Machine-learning estimates, not calculations

crystal	functional	W_sep [J m-2]
Fd-3m MgCu2(100)/P213 CoSi(100)	ML-predicted r2SCAN+rVV10	2.72